Crystal  Symmetry  System  Theory  Remark  Result
NiSi2(110)/Sr2ZnN2(110) stack  -  -  ML-r2SCAN+rVV10 with HSE06 band edges  this method failed a lab check  hole barrier 1.51 eV
Li7O2I2Br  #139  -  ML-r2SCAN+SOC  -  valence spin splitting 0.00 meV
Ta3Cu4Sn2Pt2S12  #121  -  ML-r2SCAN  -  interband ε2 (1.5 eV) 6.01
Pd3S(001)/NiSi2(111)  -  -  ML-r2SCAN+rVV10  -  shortest distance across 2.29 Å
rubidium strontium ruthenium oxide (RbSrRuO3)  #12  -  ML-HSE06  -  electronic polarisability 12.6 Å³ per formula unit
α-KYbW2O8  -  Li(Yb), in the growth environment that most promotes this defect  ML-r2SCAN with HSE06 band edges  further charges may be stable  formation energy with Fermi level at valence band top (charge +1) 1.99 eV
indium germanide (In3Ge2)  #221  -  ML-r2SCAN  -  rms Fermi velocity 11.5 ×10⁵ m/s
In-Bi-Au compound In15Bi10Au  #6  -  ML-r2SCAN+rVV10  -  volume 29.6 Å³/atom
lithium cobalt palladium oxide (Li4CoPdO6)  #5  300 K  ML-r2SCAN  -  isochoric heat capacity 3.45 MJ/(m³ K)
SrTlSnO4F  #15  -  ML-r2SCAN  -  vibrational free energy (1000 K) -289 meV/atom
K2Sn(SH)6  R-3  -  ML-r2SCAN+rVV10  -  distance to the next conduction band 2.16 eV
La3CuAu3  Imm2  -  ML-r2SCAN  -  elastic constant (C66) 17.8 GPa